SrCaFeNbO6 [Cc], (010) surface
functional: ML-r2SCAN
surface formation energy: 1.2 J m⁻²

Rb2SeCl4 [P4/mmm], (210) facet
functional: ML-r2SCAN+rVV10
ionization potential (IP): 5.5 eV

Al0.75Ga0.25P/GaAs on GaP(001)
functional: ML-HSE06 with spin–orbit coupling
remark: this method failed a lab check
valence-band edge of Al0.75Ga0.25P above that of GaAs: -1.2 eV

a-SiO2/(Ge,Al)O_x/a-HfO2 (Ge:Al = 75:25 in the interlayer)
functional: ML-r2SCAN
remark: a learned potential made the glass; this method failed a lab check; the HfO2 is largely crystalline
threshold voltage shift: 0.02 V